At the ML-HSE06 hybrid DFT level, Co7K9Se2O14 (C2) shows an ε_inf of 3.58.